Estimated by a model fitted to DFT

Formula  Functional  Remark  W_sep [J/m2]
cubic Mo3Ga(110)/monoclinic Nb2O5(111)  ML-r²SCAN+rVV10  this method failed a lab check: work of separation  2.52
Fm-3m Ag(100) on Cmcm ZrGe2(021)  ML-r²SCAN+rVV10  -  1.75
Cmcm ZrTe5(010) on P63mc CdS(10-10)  ML-r²SCAN+rVV10  this method failed a lab check: work of separation  0.27
Fm-3m TiN(100) on Fm-3m Cu(110)  ML-r²SCAN+rVV10  -  1.77
trigonal Ti6O(10-10)/orthorhombic CaTi2O4(010)  ML-r²SCAN+rVV10  -  2.8
Ccce AuSn4(001) on R-3m Th3N4(0001)  ML-r²SCAN+rVV10  this method failed a lab check: work of separation  1.01
cubic LaMg(110)/bcc Li(100)  ML-r²SCAN+rVV10  -  1.13
L12 NbRh3(111)/tetragonal Ti2N(210)  ML-r²SCAN+rVV10  -  4.43